Estimates from a network trained on simulations for real and hypothetical materials (not simulated directly).

We ran ML-r²SCAN+rVV10 on As3 O1 Sr3 V1 [Pnma, orthorhombic] (T = 300 K) and found that its frequency below which heat is carried (50%) is 45.1 cm-1.
We ran ML-r2SCAN on C₁₈H₁₇ClN₂O₂ [P-1, triclinic] (T = 300 K) and found that its frequency below which heat is carried (50%) is 47.6 cm-1.
We ran ML-r2SCAN on C1 Cu1 K1 O3 [Cmce, orthorhombic] (T = 300 K) and found that its frequency below which heat is carried (50%) is 45.6 cm-1.
We ran ML-r²SCAN+rVV10 on BGeSe3 [P-31m] (at 300 K) and found that its frequency below which heat is carried (50%) is 42.4 cm-1.
When F14 O1 Sr1 V3 [P2₁, monoclinic] (T = 300 K) is calculated with ML-r²SCAN+U, the frequency below which heat is carried (50%) is 43.1 cm-1.
When Ba7BeNb6GeO25 [P1] (at 300 K) is calculated with ML-r2SCAN, the frequency below which heat is carried (50%) is 49.4 cm-1.
We ran ML-r2SCAN on Be1 S2 Zn1 [Pna2₁, orthorhombic] (T = 300 K) and found that its frequency below which heat is carried (50%) is 52.1 cm-1.
We ran ML-r2SCAN on Dy1 Na1 O2 [R-3m, rhombohedral] (T = 300 K) and found that its frequency below which heat is carried (50%) is 79.3 cm-1.
We ran ML-r2SCAN on B1 O6 Te1 Y1 [P-31c, trigonal] (T = 300 K) and found that its frequency below which heat is carried (50%) is 77.4 cm-1.
When As2Pb2Br4O3 [P-1] (at 300 K) is calculated with ML-r²SCAN+rVV10, the frequency below which heat is carried (50%) is 23.6 cm-1.
We ran ML-r²SCAN+rVV10 on As2 Na2 [P6₃/mmc, hexagonal] (T = 300 K) and found that its frequency below which heat is carried (50%) is 48.1 cm-1.
When Ca2MnO3 [Cc] (at 300 K) is calculated with ML-r²SCAN+U, the frequency below which heat is carried (50%) is 68.8 cm-1.
We ran ML-r²SCAN+U on YCr(LaO3)2 [R-3] (at 300 K) and found that its frequency below which heat is carried (50%) is 73.2 cm-1.
When Cs2KPaSe4 [I-42d] (at 300 K) is calculated with ML-r²SCAN+rVV10, the frequency below which heat is carried (50%) is 26.0 cm-1.
When Ho1 Ni2 O6 Ta1 [P2₁/c, monoclinic] (T = 300 K) is calculated with ML-r2SCAN, the frequency below which heat is carried (50%) is 53.7 cm-1.
When B1 Ga1 Mg1 O4 [Pnma, orthorhombic] (T = 300 K) is calculated with ML-r2SCAN, the frequency below which heat is carried (50%) is 94 cm-1.